README: all listed values are machine-learned estimates of what the stated method would give and should not be cited as calculations or measurements. Some random noise has been added.

The estimated HSE06 hybrid DFT functional places the pairing energy (neutral pair from neutral constituents, energy cost of separating the pair) for the Hf–Cu complex (Hfᵢ–Cuᵢ) in CuAu-I ordered InGaAs₂ (alloy with ordered site occupancy) at 0.10 eV.
Property: complex binding energy for neutral defects (positive = bound); system: a vacancy of As next to Mo on Al's site in zinc-blende AlAs (F-43m); estimated HSE06 hybrid DFT value: about 0.7 eV.
If you need the complex binding energy (energy cost of separating the pair) for neutral pair from neutral constituents for a Zr interstitial next to a N dopant on an O site (Zrᵢ–N_O) in fluorite CeO₂, estimated HSE06 hybrid DFT gives 2.55 eV.
For a defect pair of a P atom occupying a Ca lattice site and a H interstitial defect in CaF₂ (Fm3̄m, No. 225), the binding energy (positive if they attract) (between neutral defects) expected from estimated HSE06 hybrid DFT is 1.7 eV.
If you need the binding energy (neutral pair from neutral constituents, positive means attraction) for a H–Zn defect pair (H_i–Zn_C) in diamond (C), estimated HSE06 hybrid DFT gives 4.5 eV.
